Properties predicted by machine learning for materials that may not exist

When Ti₂₄Ta₃₂C₃₉ (R3̄m) is calculated with ML-r2SCAN meta-GGA, the bulk modulus is 262 GPa.

When NaKSn2As2 (P3m1) is calculated with ML-r2SCAN+rVV10, the hole mass is 0.39 m_e.

We ran ML-r2SCAN+rVV10 with HSE06 band edges on TaB₂ (101̄2) deposited on monoclinic HfO₂ (111̄) (remark: this method failed a lab check) and found that its electron barrier is 1.64 eV.

We ran ML-r2SCAN with HSE06 band edges on a zirconium-for-yttrium substitution in YTaO₄ (C2/c) (growth conditions giving the lowest defect formation energy) (remark: further charges may be stable) and found that its formation energy with Fermi level in mid gap is -1.06 eV.

When Sr2Zn2Ag (C2/m) is calculated with ML-r2SCAN meta-GGA, the energy of formation is -0.23 eV per atom.

When NaSbO3/KTaO3 on LaGa0.75Sc0.25O3(001) is calculated with an ML model of a dielectric-dependent hybrid + spin-orbit coupling (remark: this method failed a lab check), the electron barrier from the first layer into the second is 1.13 eV.

When a (010) slab of TaPdPt₂ (Pmmn) is calculated with an ML model of the study of adsorption in HSE06+D4 (starting from r2SCAN's structures), the adsorption energy of CO by HSE06+D4 is -1.65 eV.

When a (101) slab of La₅PdTe₄ (Pcca) is calculated with ML-BEEF-vdW, on RPBE's structures, the adsorption energy of O by BEEF-vdW is -2.89 eV.

We ran ML-HSE06 hybrid DFT on Zn₂NBr (R3̄m) and found that its predicted band gap is 2.56 eV.

When N vacancy in Ba3Ir(ClN)3 (P63/m) is calculated with ML-HSE06 hybrid DFT (remark: further charges may be stable), the transition level above valence band (+1/0) is 0.64 eV.

When MgHf₂Au₆ (C2/m) is calculated with ML-r2SCAN meta-GGA, the predicted band gap is 0.00 eV.

When NaInP₂Se₆ (P3̄1c) is calculated with ML-r2SCAN meta-GGA, the predicted band gap is 1.62 eV.

We ran ML-r2SCAN meta-GGA on RuIn2 (Fm-3m) and found that its mean linear thermal expansion at 300 K is 11.3 ppm/K.

When Ti₂₁N₂₃ (P4/mmm) is calculated with ML-r2SCAN meta-GGA, the energy of formation is -1.87 eV per atom.

We ran ML-r2SCAN with HSE06 band edges on the Ti₃Cu₄–AlGaN₂ (0001) interface (remark: this method failed a lab check) and found that its electron barrier is 1.19 eV.

We ran ML-r2SCAN and HSE06 on CsGa(SeO3)2 (C2/m) and found that its static permittivity is 7.6.

When Ru in dilute solid solution in bct In is calculated with ML-r2SCAN meta-GGA, the heat of solution from its element is 1.27 eV.

We ran ML-r2SCAN+rVV10 with HSE06 band edges on monolayer SnSe2 on W(111) (remark: this method failed a lab check) and found that its electron barrier is 0.34 eV.

When the junction between InAlAs (In content 6.25%) and In₀.₆₈₇₅Al₀.₃₁₂₅As₀.₅P₀.₅, pseudomorphic on GaSb(001) is calculated with ML-HSE06 + spin-orbit coupling (remark: this method failed a lab check), the hole barrier from the first layer into the second is 0.00 eV.

When Ti₂TlC (R3̄m) is calculated with ML-r2SCAN meta-GGA, the bulk modulus is 136 GPa.

We ran ML-r2SCAN meta-GGA on La₂Zr₂O₇ pyrochlore (remark: without LO-TO splitting) and found that its top optical phonon is 735 cm⁻¹.

We ran ML-r2SCAN meta-GGA on Ta₃Ni₆Pd₂Rh₃ (Immm) and found that its plasma frequency is 2.89 eV.

When NdHfZn (Pnma) is calculated with ML-r2SCAN meta-GGA, the resistivity at 300 K is 126 μΩ cm.

We ran ML-HSE06 + spin-orbit coupling on the junction between In₀.₁₈₇₅Al₀.₅₆₂₅Ga₀.₂₅Sb and InAlAs (In content 43.75%), pseudomorphic on GaSb(110) (remark: this method failed a lab check) and found that its hole barrier from the first layer into the second is 0.62 eV.

When Ca₂BiF (Cmcm) (temperature: 300) is calculated with ML-r2SCAN meta-GGA, the mean lattice thermal conductivity with one isotope of each element at 300 K by the Boltzmann equation in r2SCAN is 1.74 W/(m K).

We ran ML-r2SCAN+rVV10 on melt-quenched amorphous Hf₀.₆Al₀.₂₅Ba₀.₁₅O₁.₃₈₆N₀.₂₂₆ (remark: a learned potential made the glass) and found that its formation energy is -3.25 eV/atom.

We ran ML-HSE06 + spin-orbit coupling on In0.375Ga0.625As/In0.0625Al0.9375P on GaAs(110) (remark: this method failed a lab check) and found that its hole barrier from the first layer into the second is 1.07 eV.

We ran ML-r2SCAN+rVV10 on an Ag (111) coating on calcite-type MgCO₃ (101̄4) (remark: this method failed a lab check) and found that its work of separation is 0.44 J/m².

We ran ML-r2SCAN+rVV10 with HSE06 band edges on NaHoS₂ (101̄4)/AlAs (110) (remark: 4f levels left out) and found that its valence offset (film less substrate) is -1.48 eV.

When Cs₂O₅ (Cc) is calculated with ML-r2SCAN+rVV10, the hole mass is 13.7 m_e.

When TiAl(101) on Sc2O3(110) (bixbyite structure) is calculated with ML-r2SCAN+rVV10 with HSE06 band edges, the electron barrier is 1.42 eV.

We ran ML-r2SCAN meta-GGA on Sr₉Zr₄Ni₄C₁₅ (I4/m) and found that its shear modulus is 42.1 GPa.